{"compound": "ZrRu2Ge", "space_group": "Fm-3m, cubic", "system": "at 300 K", "method": "ML-DFT-r2SCAN", "lattice thermal conductivity of a polycrystal with 100 nm grains [W m-1 K-1]": 14}
{"compound": "Al3Sr3As2SbO14", "space_group": "P321, trigonal", "system": "at 300 K", "method": "ML-DFT-r2SCAN", "lattice thermal conductivity of a polycrystal with 100 nm grains [W m-1 K-1]": 1.4}
{"compound": "V4FeNi2O12", "space_group": "Cc", "system": "at 300 K", "method": "ML-r2SCAN+U", "lattice thermal conductivity of a polycrystal with 100 nm grains [W m-1 K-1]": 2.8}
{"compound": "W2LaRbO8", "space_group": "C2/m, monoclinic", "system": "at 300 K", "method": "ML-DFT-r2SCAN", "lattice thermal conductivity of a polycrystal with 100 nm grains [W m-1 K-1]": 1.9}
{"compound": "Fe2Cd2Ba6Ge3O17", "space_group": "P-1, triclinic", "system": "at 300 K", "method": "ML-DFT-r2SCAN", "lattice thermal conductivity of a polycrystal with 100 nm grains [W m-1 K-1]": 1.1}
{"compound": "PtCuGe2O7", "space_group": "Cmmm, orthorhombic", "system": "at 300 K", "method": "ML-r2SCAN+U", "lattice thermal conductivity of a polycrystal with 100 nm grains [W m-1 K-1]": 14}
{"compound": "CsNa2Sb", "space_group": "Fm-3m", "system": "at 300 K", "method": "ML-r2SCAN+rVV10", "lattice thermal conductivity of a polycrystal with 100 nm grains [W m-1 K-1]": 0.8}
{"compound": "VCeF6", "space_group": "R-3, rhombohedral", "system": "at 300 K", "method": "ML-r2SCAN+U", "lattice thermal conductivity of a polycrystal with 100 nm grains [W m-1 K-1]": 2.2}